These calculated values have been blurred a little, so none is exact

Within approximate HSE06, Y at a site normally held by Zr as a nearest neighbour of the N_O substitutional defect in monoclinic ZrO2 is found to have a binding energy of the complex formed via N_O(+4) + Y_Zr(-1) → N_O–Y_Zr(+3) of 1.21 eV.